According to ML-r2SCAN meta-GGA, the (10-13) face of NiIrPt (P-3m1) has a workfunction of 5.3 eV.